{"formula": "WY₂B₆", "sg": "P6/mmm, hexagonal", "xc": "ML-DFT (r2SCAN)", "K/G": 1.042}
{"formula": "Ru₂NbSc", "sg": "P4/mmm, tetragonal", "xc": "ML-DFT (r2SCAN)", "imaginary permittivity ε″ at 633 nm": 30.8}
{"formula": "Ge₆Sb", "sg": "Pm, monoclinic", "xc": "ML-r2SCAN+rVV10 and r2SCAN", "frequency of the most intense IR-active phonon [cm⁻¹]": 237}
{"formula": "Sc2ZnGa", "sg": "P4/mmm", "xc": "ML-DFT (r2SCAN)", "K/G": 1.63}
{"formula": "BiSnF₅", "sg": "Cc, monoclinic", "xc": "ML-DFT (r2SCAN)", "energy separation between the two highest valence bands [eV]": 0.408}
{"formula": "CaPtAgAl5", "sg": "Imm2", "xc": "ML-DFT (r2SCAN)", "−ε1/ε2 at 633 nm": 0.03}
{"formula": "W₅Ga₈", "sg": "P-1, triclinic", "xc": "ML-DFT (r2SCAN)", "electronic density of states N(EF) with SO coupling [per eV per atom]": 0.318}
{"formula": "Y₅V", "sg": "R-3c, rhombohedral", "xc": "ML-DFT (r2SCAN)", "largest intraband plasma frequency [eV]": 1.76}
{"formula": "AgIn(BF4)2", "sg": "R-3m", "xc": "ML-r2SCAN shifted to the HSE06 gap", "Abbe's number": 49.3}
{"formula": "TaSi", "sg": "P2₁3, cubic", "xc": "ML-DFT (r2SCAN)", "interband imaginary permittivity ε″ at 0.5 eV": 36.2}
{"formula": "K2SrNi(NO2)6", "sg": "Fm-3", "xc": "ML-r2SCAN+U", "hole DOS mass mdh [mₑ]": 6.1}
{"formula": "SrCaV2F14", "sg": "Cm", "xc": "ML-DFT (r2SCAN)", "vibrational Helmholtz energy A_vib at 50 K [meV/atom]": 56.7}
{"formula": "PtSiO₄", "sg": "I4₁/a, tetragonal", "xc": "ML-DFT (r2SCAN)", "highest LO phonon frequency at Γ [cm⁻¹]": 962}
{"formula": "TaLuO₄", "sg": "C2/c, monoclinic", "case": "vanadium on the Ta site, at the chemical potential limit most favorable to the defect", "xc": "ML-r2SCAN with HSE06 band edges", "remark": "further charges may be stable", "formation energy at the VBM for charge state +2 [eV]": -0.79}
{"formula": "AlSc₂N₂", "sg": "Immm, orthorhombic", "xc": "ML-DFT (r2SCAN)", "magnetization M [μB per atom]": 0.000}
{"formula": "AuCuMo", "sg": "Pmmn, orthorhombic", "xc": "ML-DFT (r2SCAN)", "interband imaginary permittivity ε″ at 1.5 eV": 32.9}